Machine-learning estimates:

ML-DFT (r2SCAN) run on Sr₄Zn₄Se₃SO₄ in P3m1, trigonal finished: elastic constant (C13) = 38 GPa
ML-DFT (r2SCAN) run on Yb₃Cu₂Ni₆Pb₃ in P4/mmm, tetragonal finished: elastic constant (C13) = 73 GPa